{"compound": "MnSn", "space_group": "P6/mmm, hexagonal", "method": "ML-r2SCAN", "plasma frequency [eV]": 3.41}
{"compound": "a-Al14.6Si11.9La7.7Mg4.2O61.5", "method": "ML-r2SCAN", "remark": "a learned potential made the glass", "energy of formation [eV atom⁻¹]": -3.19}
{"compound": "TaFe2Ru", "space_group": "P4_2/mmc, tetragonal", "method": "ML-r2SCAN, from the Fermi surface", "mean plasma frequency [eV]": 3.26}
{"compound": "Fe15Co4SiGe4B6", "space_group": "Cmmm, orthorhombic", "system": "B_Ge–Ge_B double antisite, charge: 0", "method": "ML-r2SCAN", "formation energy of a close antisite pair [eV]": 1.62}
{"compound": "Al0.8125Ga0.1875As0.75Sb0.25/In0.1875Al0.0625Ga0.75Sb on InP(001)", "method": "ML-HSE06 with spin–orbit coupling", "remark": "this method failed a lab check", "conduction-band edge of In0.1875Al0.0625Ga0.75Sb above that of Al0.8125Ga0.1875As0.75Sb0.25 [eV]": 0.02}
{"compound": "PbSn0.25Hf0.75O3/PbTi0.75Hf0.25O3 heterojunction, coherently strained to (001)-oriented AgNbO3", "method": "an ML model of a dielectric-dependent hybrid with spin–orbit coupling", "remark": "this method failed a lab check", "conduction-band edge of PbHf0.25Ti0.75O3 above that of PbHf0.75Sn0.25O3 [eV]": -0.48}
{"compound": "HfSnGe2O8", "space_group": "Pm", "system": "(110) surface, from the bulk band edges", "method": "ML-HSE06", "ionization energy [eV]": 9.15}
{"compound": "Zr5Te4 on an InGaP2(001) substrate", "method": "ML-r2SCAN", "γ_int [J/m^2]": 0.02}
{"compound": "Rb3SCl(100)", "space_group": "Pnma, orthorhombic", "method": "ML-r2SCAN", "ionization energy [eV]": 2.75}
{"compound": "Ca0.5Pb0.5Zr0.5Sn0.5O3/LaY0.5Al0.5O3 heterojunction, coherently strained to (001)-oriented SrHfO3", "method": "an ML model of a dielectric-dependent hybrid with spin–orbit coupling", "remark": "this method failed a lab check", "conduction-band edge of LaAl0.5Y0.5O3 above that of Ca0.5Pb0.5Zr0.5Sn0.5O3 [eV]": 1.42}
{"compound": "Pa2N3H", "space_group": "C2/m", "method": "ML-r2SCAN", "effective mass of electrons [m_0]": 3.9}
{"compound": "PtInSi", "space_group": "P4/nmm", "method": "ML-r2SCAN", "bulk modulus B_0 [GPa]": 132}
{"compound": "La0.5Bi0.5Al0.5Lu0.5O3/NaSbO3 heterojunction, coherently strained to (001)-oriented BaSnO3", "method": "an ML model of a dielectric-dependent hybrid with spin–orbit coupling", "remark": "this method failed a lab check", "conduction-band edge of NaSbO3 above that of La0.5Bi0.5Al0.5Lu0.5O3 [eV]": -2.40}
{"compound": "Tl2CuCdScTe4", "space_group": "C2/m", "method": "ML-r2SCAN+rVV10", "effective mass of electrons [m_0]": 0.45}
{"compound": "Ti2Pd on a BeTe(001) substrate", "method": "ML-r2SCAN", "γ_int [J/m^2]": 0.65}
{"compound": "Y2Mn3Ge4", "space_group": "Pnma, orthorhombic", "method": "ML-r2SCAN", "formation energy [eV atom⁻¹]": -0.62}